Approximate values from a learned model for materials that may not exist.

| crystal | space group | case | method | result |
|---|---|---|---|---|
| hexagonal CaAg5 (0001) surface | P6/mmm | - | an ML model of the study of adsorption in HSE06+D4 (starting from r²SCAN's structures) | HSE06-D4 Ead of H -0.3 eV |
| LiCr2Re3O12 | P-1 | (-111) surface | ML-RPBE | RPBE-calculated oxygen adsorption energy ΔE_O* 0.3 eV |
| orthorhombic La18As2PO36 (110) surface | Pmma | - | ML-RPBE | E_ads of OH (RPBE) 0.2 eV |
| orthorhombic VPdCuP2 (100) surface | Pnma | - | an ML model of the study of adsorption in HSE06 (starting from r²SCAN's structures) | E_ads(H) from HSE06 -0.3 eV |
| monoclinic Pt3Bi2Te2 (001) surface | C2/m | - | an ML model of the study of adsorption in HSE06 (starting from r²SCAN's structures) | E_ads(O) from HSE06 1.7 eV |
| trigonal Ta7N9 (10-14) surface | P321 | - | ML-RPBE | RPBE-calculated nitrogen adsorption energy ΔE_N* -0.7 eV |
| BaSi5Sn4Au3 | Cmcm | (131) surface | ML-r²SCAN | adsorption energy E_ads of O at the r2SCAN level -1.3 eV |
| orthorhombic Mg3In3Sn2 (103) surface | Pmmm | - | ML-RPBE | E_ads of OH (RPBE) -0.9 eV |